# Properties predicted by machine learning

Calculations on MgCo4B4 (space group #86) with ML-DFT (r2SCAN) yield an elastic stiffness C11 of 360 GPa.

Calculations on B8H4MnN4NiS4 (space group #131) with ML-r2SCAN+rVV10 yield an elastic stiffness C11 of 210 GPa.

With ML-DFT (r2SCAN), we obtain for Zr3Ag4Sb4 (space group #121) an elastic stiffness C11 of 129 GPa.

With ML-DFT (r2SCAN), we obtain for RhMg2InGe (space group I4mm) an elastic stiffness C11 of 121 GPa.

Calculations on Sr2CeO4 (space group #227) with ML-DFT (r2SCAN) yield an elastic stiffness C11 of 151 GPa.

Calculations on C13H12Cl2Hf4OPb (space group P-1) with ML-r2SCAN+rVV10 yield an elastic stiffness C11 of 62 GPa.

Calculations on CaIrAl4 (space group #51) with ML-DFT (r2SCAN) yield an elastic stiffness C11 of 160 GPa.

Calculations on Ca6Al4Ni6Ag5Ge20Pt9 (space group #162) with ML-DFT (r2SCAN) yield an elastic stiffness C11 of 181 GPa.

With ML-DFT (r2SCAN), we obtain for Y2Ti5N3 (space group #166) an elastic stiffness C11 of 267 GPa.

With ML-r2SCAN+rVV10, we obtain for C10H12N2NiO6S2 (space group #2) an elastic stiffness C11 of 41 GPa.

Calculations on LaCo8SnPRh4 (space group #160) with ML-DFT (r2SCAN) yield an elastic stiffness C11 of 259 GPa.

With ML-DFT (r2SCAN), we obtain for PdTi8As4Te8 (space group R3m) an elastic stiffness C11 of 112 GPa.

Calculations on Pt2TeSe4 (space group #6) with ML-r2SCAN+rVV10 yield an elastic stiffness C11 of 81 GPa.

With ML-DFT (r2SCAN), we obtain for AgAu2Zn2In (space group #1) an elastic stiffness C11 of 132 GPa.

With ML-DFT (r2SCAN), we obtain for Pd2PbBi (space group #36) an elastic stiffness C11 of 127 GPa.

Calculations on BaCuAuSr2 (space group #119) with ML-DFT (r2SCAN) yield an elastic stiffness C11 of 38 GPa.

Calculations on TaFe2C (space group #139) with ML-DFT (r2SCAN) yield an elastic stiffness C11 of 357 GPa.

With ML-DFT (r2SCAN), we obtain for K4ScH5 (space group #71) an elastic stiffness C11 of 30 GPa.

With ML-DFT (r2SCAN), we obtain for YMn3Fe2AsP2O3 (space group #129) an elastic stiffness C11 of 183 GPa.

With ML-DFT (r2SCAN), we obtain for SmNi2B2 (space group I4/mmm) an elastic stiffness C11 of 280 GPa.

With ML-DFT (r2SCAN), we obtain for CaLaNi2Ge2 (space group #194) an elastic stiffness C11 of 145 GPa.

With ML-r2SCAN+rVV10, we obtain for MgAl2SnN4 (space group #7) an elastic stiffness C11 of 302 GPa.

With ML-DFT (r2SCAN), we obtain for Sr2InCo (space group #11) an elastic stiffness C11 of 46 GPa.

Calculations on Os2NbGa (space group #225) with ML-DFT (r2SCAN) yield an elastic stiffness C11 of 438 GPa.